{"compound": "Ba2Mn2PbO8", "space_group": "C2/m", "system": "(100) surface, from the bulk band edges", "method": "ML-HSE06", "ionization energy [eV]": 3.78}